formula & space group & functional & remark & result \\
\hline
K$_{0.5}$Ag$_{0.5}$NbO$_3$/LaScO$_3$ interface (substrate: KTa$_{0.25}$Nb$_{0.75}$O$_3$(001)) & - & an ML model of a dielectric-dependent hybrid+SOC & this method failed a lab check & band offset CBM(LaScO$_3$) − CBM(K$_{0.5}$Ag$_{0.5}$NbO$_3$) 3.17 eV \\
BaSnSeO & P6$_3$mc & ML-r²SCAN+rVV10 & - & m$_e$* 0.40 m0 \\
Ti$_2$AlN(10-10) (P6$_3$/mmc)/WS$_2$(0001) (P6$_3$/mmc) & - & ML-r²SCAN+rVV10 with HSE06 band edges & this method failed a lab check & electron Schottky barrier 0.47 eV \\
Cu$_3$Ag$_2$Sb$_2$ & R-3m & ML-r²SCAN+rVV10 & - & bulk modulus K 91 GPa \\